# Estimates from a network trained on simulations for materials that may not exist (not calculations)

Task: estimate the ML-r²SCANh result for InBa$_2$AsO$_6$ [#14].
Answer: total (electronic + ionic) dielectric constant 19.9

Q: What does an ML model of a dielectric-dependent hybrid + spin-orbit coupling give for PbGeO3/LaAlO3 on La0.5Y0.5AlO3(001) (remark: this method failed a lab check)?
A: The valence band discontinuity ΔE$_v$ (positive if higher in the first layer) is 0.90 eV.

Q: What does ML-r²SCAN give for lithium silver fluoride (Li$_3$Ag$_2$F$_4$) [#164]?
A: The shear modulus is 29.2 GPa.

Q: What does ML-r²SCAN give for Li2Ba5Si4O14 [P-1]?
A: The hole effective mass is 10.3 m0.

Q: What does ML-r²SCAN+rVV10 give for the (001) surface plane of strontium yttrium silver sulfide (Sr$_2$YAgS$_4$) [#10]?
A: The γ$_{surf}$ is 0.66 J m-2.

Q: What does ML-r²SCAN+rVV10 with HSE06 band edges give for Ga$_2$O$_3$(100) [C2/m]/SnO$_2$(100) [P4$_2$/mnm]?
A: The valence band discontinuity ΔE$_v$ (positive if higher in the film) is 0.23 eV.

Task: estimate the ML-r²SCAN+U result for the (10$\bar{1}$4) surface plane of CaNiSi$_2$O$_6$ [#148].
Answer: VBM depth below vacuum 6.72 eV

Q: What does ML-r²SCAN give for the (101) surface plane of W$_2$HfCs$_2$TeO$_{12}$ [#12]?
A: The γ$_{surf}$ is 0.90 J m-2.

Task: estimate the ML-r²SCAN+rVV10 result for glassy Te$_{43}$Ge$_{42}$Si$_{11}$P$_4$ (remark: a learned potential made the glass).
Answer: mass density 5.07 g/cm^3

Q: What does ML-r²SCAN give for the (111) surface plane of intermetallic V$_2$RuOs [#225]?
A: The work function is 4.03 eV.

Task: estimate the ML model of a dielectric-dependent hybrid + spin-orbit coupling result for the β-Al$_{1.25}$In$_{0.5}$Ga$_{0.25}$O$_3$/β-AlIn$_{0.25}$Ga$_{0.75}$O$_3$ interface (substrate: β-AlGaO$_3$($\bar{2}$01)) (remark: this method failed a lab check).
Answer: conduction band discontinuity ΔE$_c$ (positive if higher in the second layer) 0.06 eV

Task: estimate the ML model of the study of adsorption in HSE06 (starting from r²SCAN+rVV10's structures) result for the (001) surface plane of Y$_{13}$Se$_5$S$_7$ [#69].
Answer: HSE06 ΔE$_{ads}$(O) -2.17 eV

Task: estimate the ML-r²SCAN+rVV10 with HSE06 band edges result for the MoP(10$\bar{1}$0) [P$\bar{6}$m2]/Si(100) [Fd$\bar{3}$m] interface (remark: this method failed a lab check).
Answer: n-type Schottky barrier 0.54 eV

Q: What does ML-HSE06 + spin-orbit coupling give for the Si$_{0.375}$Ge$_{0.625}$/Si$_{0.75}$Ge$_{0.25}$ interface (substrate: Sn(110)) (remark: this method failed a lab check)?
A: The valence band discontinuity ΔE$_v$ (positive if higher in the first layer) is 0.17 eV.

Q: What does ML-r²SCAN+rVV10 give for the (015) surface plane of Bi$_4$Se$_4$I$_3$F [#38]?
A: The γ$_{surf}$ is 0.30 J m-2.

Task: estimate the ML-r²SCAN result for the (001) surface plane of ordered GaAs$_{0.5}$P$_{0.5}$ [#115].
Answer: VBM depth below vacuum 5.19 eV

Task: estimate the ML-r²SCAN result for a dilute Se impurity in Mo.
Answer: heat of solution ΔH$_{sol}$ from the pure element 1.50 eV

Q: What does ML-r²SCAN+rVV10 with HSE06 band edges give for the BiOCl monolayer/HfSiS interface (remark: this method failed a lab check)?
A: The n-type Schottky barrier is 0.08 eV.

Q: What does ML-r²SCAN+rVV10 give for LaRh(010) [Cmcm] covered by Nb$_2$Se$_3$(10$\bar{1}$) [P2$_1$/m] (remark: this method failed a lab check)?
A: The work of separation is 1.38 J m-2.

Task: estimate the ML-r²SCAN+rVV10 with HSE06 band edges result for Ag$_2$MoO$_4$(111) [Fd$\bar{3}$m]/Al$_2$TiO$_5$(010) [Cmcm].
Answer: valence band discontinuity ΔE$_v$ (positive if higher in the film) 1.78 eV

Q: What does ML-r²SCAN and HSE06 give for Ba$_3$YBi$_6$TePd$_2$O$_{17}$ [#2]?
A: The electronic contribution to the dielectric constant is 5.03.

Q: What does ML-r²SCAN+U give for potassium lithium iron oxide (KLi$_4$FeO$_4$) [#61]?
A: The electron band mass is 33 m0.

Task: estimate the ML-r²SCAN+rVV10 result for Tl2PtCl6(110) with a Si(110) overlayer (remark: this method failed a lab check).
Answer: work of separation 1.05 J m-2

Task: estimate the ML-DD-RSH-CAM result for a Nb substitutional on W in rhenium tungsten selenide (ReW$_3$Se$_8$) [#6] (remark: further charges may be stable).
Answer: transition level ε(0/-1) measured from the VBM 0.09 eV